Surrogate-model predictions

ML-DFT (r2SCAN) gives Mg$_{14}$CrBi(113) surface (Amm2) a vacuum work function of 3.73 eV.

ML-DFT (r2SCAN) predicts that the (131) surface of Ir2ZrSi (Cmcm) has a vacuum work function of 4.49 eV.